Estimates from a network trained on simulations (not simulated directly):

[ML-r2SCAN+rVV10 with HSE06 band edges] Pm-3m CoAl(100) on Fm-3m NaH(100) (remark: this method failed a lab check): n-type Schottky barrier height = 0.82 eV
[ML-r2SCAN+rVV10 with HSE06 band edges] P6/mmm TaB2(0001) on F-43m ZnS(110) (remark: this method failed a lab check): n-type Schottky barrier height = 0.76 eV
[ML-r2SCAN+rVV10 with HSE06 band edges] Fm-3m Au(111) on F-43m GaP(110) (remark: this method failed a lab check): n-type Schottky barrier height = 1.34 eV
[ML-r2SCAN+rVV10 with HSE06 band edges] trigonal Sc₂C (0001) on a defect chalcopyrite ZnAl₂Te₄ (100) substrate (remark: this method failed a lab check): n-type Schottky barrier height = 1.22 eV
[ML-r2SCAN+rVV10 with HSE06 band edges] delafossite PtCoO₂ (011̄2) on a rhombohedral RbNdS₂ (101̄4) substrate (remark: this method failed a lab check; 4f levels left out): n-type Schottky barrier height = 1.43 eV
[ML-r2SCAN+rVV10 with HSE06 band edges] β-W (100) on a rhombohedral SrCN₂ (112̄0) substrate (remark: this method failed a lab check): n-type Schottky barrier height = 1.54 eV
[ML-r2SCAN+rVV10 with HSE06 band edges] orthorhombic Fe₃Al₂Si₄ (010) on an orthorhombic SrH₂ (011) substrate (remark: this method failed a lab check): n-type Schottky barrier height = 1.07 eV
[ML-r2SCAN+rVV10 with HSE06 band edges] Pm-3m SrTl(110) on R32 B7O10(01-12) (remark: this method failed a lab check): n-type Schottky barrier height = 1.88 eV
[ML-r2SCAN+rVV10 with HSE06 band edges] hcp Os (101̄0) on a cubic CaO (100) substrate (remark: this method failed a lab check): n-type Schottky barrier height = 2.35 eV
[ML-r2SCAN+rVV10 with HSE06 band edges] rhombohedral Sb (0001) on a β-TeO₃ (0001) substrate (remark: this method failed a lab check): n-type Schottky barrier height = -0.14 eV
[ML-r2SCAN+rVV10 with HSE06 band edges] trigonal Ti₂O (0001) on a rhombohedral AlF₃ (011̄2) substrate (remark: this method failed a lab check): n-type Schottky barrier height = 3.14 eV
[ML-r2SCAN+rVV10 with HSE06 band edges] fluorite-type NiSi₂ (111) on a tetragonal Cu₂ZnGeS₄ (001) substrate (remark: this method failed a lab check): n-type Schottky barrier height = 0.59 eV
[ML-r2SCAN+rVV10 with HSE06 band edges] hexagonal CuS (0001) on a cubic AlP (100) substrate (remark: this method failed a lab check): n-type Schottky barrier height = 0.90 eV
[ML-r2SCAN+rVV10 with HSE06 band edges] cubic LaMg₂ (100) on a tetragonal TlInSe₂ (100) substrate (remark: this method failed a lab check): n-type Schottky barrier height = -0.10 eV
[ML-r2SCAN+rVV10 with HSE06 band edges] P-6m2 TaN(10-11) on P-1 HfZrO4(001) [baddeleyite (001)] (remark: this method failed a lab check): n-type Schottky barrier height = 1.03 eV
[ML-r2SCAN+rVV10 with HSE06 band edges] cubic Ir (100) on a tetragonal AgAlSe₂ (110) substrate (remark: this method failed a lab check): n-type Schottky barrier height = 0.66 eV
[ML-r2SCAN+rVV10 with HSE06 band edges] cubic La (111) on a hexagonal SrAs (101̄0) substrate (remark: this method failed a lab check): n-type Schottky barrier height = -0.17 eV
[ML-r2SCAN+rVV10 with HSE06 band edges] Fm-3m Pt(111) on Pnma Sr2Si(010) (remark: this method failed a lab check): n-type Schottky barrier height = 0.42 eV
[ML-r2SCAN+rVV10 with HSE06 band edges] Pnnm CuSe2(010) on P63/mmc YCuO2(11-20) (remark: this method failed a lab check): n-type Schottky barrier height = 3.12 eV
[ML-r2SCAN+rVV10 with HSE06 band edges] Fm-3m La(100) on P63mc CdS(10-10) (remark: this method failed a lab check): n-type Schottky barrier height = -0.04 eV
[ML-r2SCAN+rVV10 with HSE06 band edges] fcc Ag (111) on an orthorhombic FeSe₂ (010) substrate (remark: this method failed a lab check): n-type Schottky barrier height = 1.33 eV
[ML-r2SCAN+rVV10 with HSE06 band edges] fcc Pt (111) on a trirutile MgTa₂O₆ (101) substrate (remark: this method failed a lab check): n-type Schottky barrier height = 1.76 eV
[ML-r2SCAN+rVV10 with HSE06 band edges] hexagonal WC (112̄0) on a rhombohedral MnTiO₃ (011̄2) substrate (remark: this method failed a lab check): n-type Schottky barrier height = 1.19 eV
[ML-r2SCAN+rVV10 with HSE06 band edges] hexagonal C (0001) on an orthorhombic SrH₂ (001) substrate (remark: this method failed a lab check): n-type Schottky barrier height = 3.69 eV